Sn2Bi (#63) / ML-r2SCAN+rVV10 / electronic density of states at the Fermi level N(E_F): 0.479 per eV per atom
Sc4Pd2Sn5 (#10) / ML-r²SCAN / electronic density of states at the Fermi level N(E_F): 0.492 per eV per atom
Li3Mg6GaFe7Rh8 (#123) / ML-r²SCAN / electronic density of states at the Fermi level N(E_F): 0.326 per eV per atom
Ho5Os2Hf2Ta2O3Br (#38) / ML-r2SCAN+rVV10 / electronic density of states at the Fermi level N(E_F): 0.382 per eV per atom
CaSmC4 (P6/mmm) / ML-r2SCAN+rVV10 / electronic density of states at the Fermi level N(E_F): 0.225 per eV per atom
Ir4AgB3 (Pmmm) / ML-r²SCAN / electronic density of states at the Fermi level N(E_F): 0.345 per eV per atom
LaMg14Bi (#38) / ML-r²SCAN / electronic density of states at the Fermi level N(E_F): 0.402 per eV per atom
Mn2RhCu (#139) / ML-r²SCAN / electronic density of states at the Fermi level N(E_F): 0.282 per eV per atom
MgAu5Sb (#65) / ML-r²SCAN / electronic density of states at the Fermi level N(E_F): 0.333 per eV per atom
ThPdZn5 (P4/mmm) / ML-r²SCAN / electronic density of states at the Fermi level N(E_F): 0.384 per eV per atom
BaCa2MgZn4 (#166) / ML-r²SCAN / electronic density of states at the Fermi level N(E_F): 0.60 per eV per atom
Zr3Pd4Si4 (Immm) / ML-r²SCAN / electronic density of states at the Fermi level N(E_F): 0.175 per eV per atom
Y6P5Te (#12) / ML-r²SCAN / electronic density of states at the Fermi level N(E_F): 0.167 per eV per atom
Al3Zn2FeSi10 (#15) / ML-r²SCAN / electronic density of states at the Fermi level N(E_F): 0.169 per eV per atom
Ta2MgNi6Ga9 (#191) / ML-r²SCAN / electronic density of states at the Fermi level N(E_F): 0.362 per eV per atom
LiSi8Ge4 (#221) / ML-r2SCAN+rVV10 / electronic density of states at the Fermi level N(E_F): 0.224 per eV per atom